Surrogate-model predictions.

Q: What does ML-r2SCAN+rVV10 give for MgZnBi (space group P-3m1)?
A: The shear modulus is 13.0 GPa.

Q: What does ML-r2SCAN give for the (1 0 1) Li$_2$SnTeO$_6$ surface (space group Pnn2)?
A: The E$_{surf}$ is 1.10 J/m^2.

Task: estimate the ML-r2SCAN result for a-Nb$_{73}$Si$_{27}$ (remark: a learned potential made the glass).
Answer: energy of formation -0.29 eV atom⁻¹

Q: What does ML-r2SCAN+rVV10 give for Fr$_8$Cs$_4$Mg$_3$I$_{18}$ (space group P1)?
A: The estimated E$_g$ is 3.73 eV.

Task: estimate the ML-r2SCAN result for Nb$_4$Sn (space group Cmcm).
Answer: ΔE$_f$ -0.10 eV atom⁻¹

Q: What does ML-r2SCAN+rVV10 give for an isolated As impurity in Sb (space group R-3m)?
A: The heat of solution with respect to the pure elemental solute is 0.11 eV.

Q: What does ML-HSE06 give for interstitial In (In$_{\mathrm{i}}$) in Ca$_3$In$_2$As$_4$ (space group C2/c) (remark: further charges may be stable)?
A: The transition level ε(0/-) measured from the VBM is 1.05 eV.

Task: estimate the ML-r2SCAN result for Zr$_6$Ga$_6$Cu$_3$Ni$_2$Rh (space group P1).
Answer: plasma energy ħω_p 2.04 eV